AgNiBr4 (P21/c) | ML-r²SCAN+U+rVV10 | predicted band gap 0.04 eV
CdF$_{2}$(110) (fluorite structure) with an Os(0001) overlayer | ML-r²SCAN+rVV10 (remark: this method failed a lab check) | ideal work of separation (W$_{sep}$) 1.27 J m⁻²
Mg4TaNbN6 (C2) | ML-r2SCAN | high-frequency dielectric constant ε$_{∞}$ (r2SCAN) 7.85
Rb7Mn2AgCl12 (P-3m1) | ML-HSE06 | electronic contribution to the dielectric constant 2.57
SnSi (F-43m), interstitial Si, in the growth that favours it most | ML-r²SCAN with HSE06 band edges (remark: further charges may be stable) | E$_{form}$ (E$_{F}$ at midgap) 3.20 eV
YGa$_{2}$(0001) contact on Ba$_{2}$SnO$_{4}$(001), fit 2 | ML-r²SCAN+rVV10 with HSE06 band edges (remark: this method failed a lab check) | Schottky barrier Φ$_{n}$ 0.55 eV
In31RuO32 (I4mm), neutral O vacancy, O-rich | ML-r2SCAN | ΔE$_{f}$ 3.08 eV
CaTiN2 (P4/nmm), (001) surface | ML-r²SCAN+rVV10 | valence band maximum below the vacuum level 3.22 eV